According to ML-r2SCAN meta-GGA, a (01-12) slab of manganese silicide (Mn2Si) [P-3m1] has a specific surface energy of 1.68 J/m2.
According to ML-r2SCAN meta-GGA, Ag1 Au3 Ca4 La4 Pd4 [Amm2] has a ΔHf of -0.76 eV per atom.
At the ML-r2SCAN+rVV10 level, cesium lithium magnesium iodide (CsLi5MgI8) [I4/mmm] shows a bulk elastic modulus of 19.4 GPa.
At the ML-HSE06 hybrid DFT level, the Al1 Bi1 O6 Te1 (20-21) surface [P312] (from the bulk band edges) shows an E_vac − E_VBM of 7.11 eV.
At the ML-r2SCAN+rVV10 with HSE06 band edges level, the Nb6C5(110)/strontium metaantimonate (10-11) interface (remark: this method failed a lab check) shows an electron injection barrier of 0.45 eV.
At the ML-HSE06 with spin–orbit coupling level, the In0.75Ga0.25As0.75Sb0.25/In0.9375Ga0.0625As0.1875P0.8125 interface, (001) orientation, at the in-plane lattice constant of AlAs (remark: this method failed a lab check) shows a VBO (In0.75Ga0.25As0.75Sb0.25 − In0.9375Ga0.0625As0.1875P0.8125) of 0.80 eV.
According to ML-r2SCAN+rVV10, the 1T-TaS2/1L zirconium triselenide contact has a rigid work of separation of 0.32 J/m2.
According to ML-r2SCAN+rVV10, Fr2SeBr4 [I4/mmm] has a bulk elastic modulus of 13.6 GPa.